Predictions of a model fitted to DFT (not first-principles results)

compound, space group, functional, result
Cs3RbLi3P3, "P21/m, No. 11", ML-r²SCAN, electronic part of the relative permittivity at the r²SCAN level 5.6
Lu2Mn10FeCu3O29, "P2/m, No. 10", ML-HSE06, high-frequency dielectric constant 6.7
Ag2CdO4, I41/amd, ML-r2SCANh, high-frequency dielectric constant 5.9
BaC2, "C2/c, No. 15", ML-r²SCAN, high-frequency dielectric constant 3.4